Surrogate-model predictions

Task: estimate the ML-estimated HSE06 result for a Na atom occupying a Hf lattice site next to a Ti atom occupying a Hf lattice site in ferroelectric orthorhombic HfO₂.
Answer: binding energy (positive if they attract) (Na_Hf(+1) + Ti_Hf(0) → Na_Hf–Ti_Hf(+1)) 0.53 eV